Estimates, from a fitted model

ML-estimated energy of formation [eV/atom]
Sn11S4I12Br4: -0.55
CsSnCl1.08Br1.92: -1.45
AsC4 (P63/mmc): 0.39
Au3Mn7: -0.15
In3Al4: 0.04
RuNb2LaO8: -2.72
TaSe: -0.67
Ag5La: -0.17